Surrogate-model predictions

{"formula": "LuPd(110)/zinc orthostannate (010) [spinel (110)] interface", "xc": "ML-predicted r²SCAN+rVV10", "remark": "this method failed a lab check: work of separation", "ideal work of separation (W_sep) [J m-2]": 4.2}
{"formula": "silver phosphate (110)/boron subphosphide (10-11) interface", "xc": "ML-predicted r²SCAN+rVV10", "ideal work of separation (W_sep) [J m-2]": 2.1}
{"formula": "SrPd5(0001)/dimolybdenum carbide (010) interface", "xc": "ML-predicted r²SCAN+rVV10", "ideal work of separation (W_sep) [J m-2]": 4.1}
{"formula": "SrHg(110)/cesium oxide (10-14) interface", "xc": "ML-predicted r²SCAN+rVV10", "remark": "this method failed a lab check: work of separation", "ideal work of separation (W_sep) [J m-2]": 0.8}
{"formula": "barium iodide (001)/SrGeTeO6(0001) interface", "xc": "ML-predicted r²SCAN+rVV10", "ideal work of separation (W_sep) [J m-2]": 1.2}
{"formula": "silver(100)/LaPt2(100) interface", "xc": "ML-predicted r²SCAN+rVV10", "ideal work of separation (W_sep) [J m-2]": 2.5}
{"formula": "trigonal praseodymium(III) oxide (0001)/lithium fluoride (100) interface", "xc": "ML-predicted r²SCAN+rVV10", "ideal work of separation (W_sep) [J m-2]": 0.6}
{"formula": "SrCaGe(001)/lead bromide (001) interface", "xc": "ML-predicted r²SCAN+rVV10", "ideal work of separation (W_sep) [J m-2]": 1.3}